Estimates, from a fitted model

Subject: Ba5Nb2As2O15 ML-estimated static relative permittivity
Hi, the value is 12.7.
Caption: Fe2SnMoO6 unit cell. ML-estimated static dielectric constant: 33.0.